| formula | symmetry | theory | result |
|---|---|---|---|
| UCoIn | Imma | ML-r2SCAN, quasi-harmonic to first order | mean linear thermal expansion at 300 K by r2SCAN 13.9 10⁻⁶/K |
| Nb3Cu16N6 | P-3m1 | ML-r2SCAN, quasi-harmonic to first order | mean linear thermal expansion at 300 K by r2SCAN 11.6 10⁻⁶/K |
| Hf3Mg6Zr2Ni4O20 | P2/m, No. 10 | ML-r2SCAN, quasi-harmonic to first order | mean linear thermal expansion at 300 K by r2SCAN 7.9 10⁻⁶/K |
| W2Re3C5 | P-6m2, No. 187 | ML-r2SCAN | mean linear thermal expansion at 300 K 4.0 ppm/K |
| Sc3Au4Ag2 | Amm2, No. 38 | ML-r2SCAN, quasi-harmonic to first order | mean linear thermal expansion at 300 K by r2SCAN 14.3 10⁻⁶/K |
| Ba21Sr4P3Au8 | I422, No. 97 | ML-r2SCAN, quasi-harmonic to first order | mean linear thermal expansion at 300 K by r2SCAN 17.8 10⁻⁶/K |
| Pt3Hg5Te | P-4m2 | ML-r2SCAN+rVV10, quasi-harmonic to first order | mean linear thermal expansion at 300 K by r2SCAN 11.4 10⁻⁶/K |
| YN | Fm-3m, No. 225 | ML-r2SCAN | mean linear thermal expansion at 300 K 8.7 ppm/K |